Values estimated by a neural network for possibly hypothetical materials:

ML-HSE06 hybrid DFT gives Hf6Au2Se5 (Pmn2_1, orthorhombic) an estimated energy band gap of 0.00 eV.

ML-r2SCAN+rVV10 predicts that melt-quenched amorphous In2O3-SnO2-GeO2 (31.3 mol% SnO2 and 19.4 mol% GeO2, balance In2O3) (remark: a learned potential made the glass) has an energy of formation from the elements of -1.77 eV atom⁻¹.

ML-r2SCAN meta-GGA gives an AlSb electrode on a-ZrO2, interfacial oxygen 2 nm⁻² (remark: a learned potential made the glass) a rigid work of separation of 2.72 J/m2.

ML-r2SCAN+rVV10 predicts that the (130) surface plane of BaPtBi2 (Cmcm, orthorhombic) has a WF of 3.58 eV.

ML-r2SCAN meta-GGA gives AuZn on top of Si(111) an interface energy E_int of 0.64 J/m2.

ML-r2SCAN+rVV10 gives the (0001) surface of Bi2Te2S (R-3m) (from the bulk band edges) a VBM depth below vacuum of 5.21 eV.

an ML model of a dielectric-dependent hybrid + spin-orbit coupling predicts that the β-Al1.25In0.25Ga0.5O3/β-Al0.75Ga1.25O3 interface (substrate: β-Al1.5Ga0.5O3(−201)) (remark: this method failed a lab check) has a conduction-band edge of the second layer above that of the first layer of -0.10 eV.

ML-r2SCAN+rVV10 predicts that antimonene monolayer on a Sn(100) electrode has an unrelaxed W_sep of 0.44 J/m2.

ML-r2SCAN+rVV10 predicts that Ba6Sb3P (P21/c) has a shear modulus of 8.9 GPa.

ML-r2SCAN meta-GGA predicts that the (20-23) surface plane of LaNi2B (P6_222, hexagonal) has a WF of 3.06 eV.

ML-r2SCAN+rVV10 predicts that the Fm-3m CrN(100)/P6_3/mmc SrIn2P2(0001) interface (remark: this method failed a lab check) has an interfacial work of separation of 1.38 J/m2.

ML-r2SCAN with hybrid band edges gives amorphous Zr0.8Mg0.2O1.8 on monolayer WSe2 (remark: a learned potential made the glass; this method failed a lab check) a conduction-band offset ΔE_c (insulator minus the semiconductor) of 1.50 eV.

ML-DFT (PBEsol) predicts that Ta4C2S (R-3m, rhombohedral) has a ΔE_f of -0.74 eV atom⁻¹.

ML-r2SCAN+rVV10 with HSE06 band edges predicts that a P6_3mc ZnO(10-10)/F-43m GaAs(110) heterostructure has a valence-band edge of the film above that of the substrate of -2.09 eV.

ML-r2SCAN with HSE06's shift gives amorphous Hf68Mo32 oxide (remark: a learned potential made the glass; this method failed a lab check) an estimated band gap energy by the Tauc method of 3.93 eV.

ML-r2SCAN meta-GGA predicts that the (110) surface of Zr2TaCr2C3 (I4/mmm) has a WF of 3.98 eV.

ML-r2SCAN+rVV10 gives NiAl(110) on Al-ended AlB2(0001) (aluminium diboride structure) (remark: this method failed a lab check) an interfacial work of separation of 2.73 J/m2.

ML-r2SCAN with HSE06's shift predicts that melt-quenched amorphous S29Te39Zr32 (remark: a learned potential made the glass; this method failed a lab check) has an estimated band gap energy by the Tauc method of 1.36 eV.

ML-r2SCAN+rVV10 predicts that Ca3Fe4P4 (I-43m, cubic) (remark: without LO-TO splitting) has a highest Γ-point phonon frequency of 405 1/cm.

ML-r2SCAN with HSE06 band edges predicts that Zr2Ni on top of ZnO(0001) (remark: this method failed a lab check) has an n-type Schottky barrier of -0.32 eV.

ML-r2SCAN+rVV10 gives C15H14N4O (P2_1, monoclinic) an electron effective mass of 7.0 m_e.

ML-r2SCAN with hybrid band edges gives the interface between a-Al0.6Dy0.4O1.5 and 4H-SiC (remark: a learned potential made the glass; this method failed a lab check; 4f levels left out) a conduction-band offset ΔE_c (insulator minus the semiconductor) of 0.75 eV.

ML-r2SCAN meta-GGA predicts that Ca3YZn6Ga2Pt8 (Pm, monoclinic) has a ΔE_f of -0.84 eV atom⁻¹.

ML-r2SCAN meta-GGA predicts that Nb and Ca on each other's sites in CaNb2O6 (P21/c) (charge: 0) has a formation energy of a pair of neighbouring anti-site defects of 3.08 eV.